Calculated results with some random noise added

monoclinic ZrO2, Ge_Zr-Sr_Zr complex / approximate HSE06 / stabilization energy of the pair in Ge_Zr(0) + Sr_Zr(-2) → Ge_Zr–Sr_Zr(-2) 0.37 eV
polar orthorhombic HfO2, F_O-V_Hf complex / approximate HSE06 (remark: F_O–v_Hf can rearrange into a lower defect; v_Hf(-4) may not be converged; v_Hf can rearrange into a lower defect) / complex binding energy for total charge -3 1.52 eV
silicon, F interstitial beside a Sb_Si substitution / approximate HSE06 / binding energy (positive if they attract) (between neutral defects) 1.41 eV
4H-SiC (P63mc), Ti substituting for Si paired with P occupying one Si site at nearest-neighbour distance / approximate HSE06 / binding energy (attraction positive) for P_Si(+1) + Ti_Si(-1) → P_Si–Ti_Si(0) 0.58 eV
hexagonal GaN, As_N-V_Ga complex / approximate HSE06 (remark: As_N–v_Ga(0) can rearrange into a lower defect; As_N–v_Ga can rearrange into a lower defect) / binding energy (positive if they attract) (between neutral defects) 3.52 eV
GaAs (F-43m), Al_i, q = +3, zinc-blende / approximate r2SCAN / activation energy for migration (in all three dimensions) 0.86 eV
quartz (SiO2) (P3221), interstitial H atom immediately neighbouring an interstitial H atom / approximate HSE06 (remark: the host may rearrange around H_i–H_i(-2)) / transition level below conduction band (0/-2) 0.68 eV
alpha-Al2O3 (R-3c), nearest-neighbour pair of Ca substituting for Al and Ga occupying one Al site / approximate HSE06 / ε(+2/+1) referenced to the valence band edge 0.48 eV